A fitted model's guesses for real and hypothetical materials.

K2MgSnS4 (I-4) was studied in ML-r2SCAN+rVV10, where its shear modulus equals 11 GPa.